Values estimated by a neural network for possibly hypothetical materials:

- CuSeSiTi [Cc]: ML-r2SCAN meta-GGA Poisson ratio 0.29
- SeSnTe [P2$_1$/c]: ML-DD-r2SCANH with spin-orbit coupling excess of the least direct gap over the band gap by DD-r2SCANH 0.11 eV
- C8Li9NO [P-1]: ML-r2SCAN+rVV10 density 1.8 g/cm³
- SrInCoO4 [I4mm]: ML-r2SCAN+U shifted to the HSE06 gap birefringence at 589 nm 0.07
- PuGe [Pnma]: ML-r2SCAN meta-GGA sunlight absorbed by an opaque piece 53 %
- Ti4AuSeN2 [P-6m2]: ML-r2SCAN meta-GGA interband ε2 (3 eV) 11
- LaPdSn$_3$ [P2$_1$/m]: ML-r2SCAN meta-GGA interband ε2 (5 eV) 7.2
- Zn37Mn2PtTe40 [Pm]: ML-HSE06 hybrid DFT predicted least direct gap 1.6 eV
- Pd$_4$Sc$_7$Ti$_3$V$_3$ [Pm]: ML-r2SCAN meta-GGA interband ε2 (1.5 eV) 27
- Br$_8$CdCs$_6$ [Fm-3m]: ML-r2SCAN meta-GGA r2SCAN gap without the coupling 3.9 eV
- CoLaN$_4$Ti [C2/m], neutral vacant titanium site (Va$_{\mathrm{Ti}}$), in the titanium-rich limit: ML-r2SCAN meta-GGA unrelaxed formation energy 10 eV
- Ag$_{10}$Ba$_2$O$_8$S$_{12}$Sn$_5$Sr$_3$ [P-1]: ML-r2SCAN+rVV10 density 5.6 g/cm³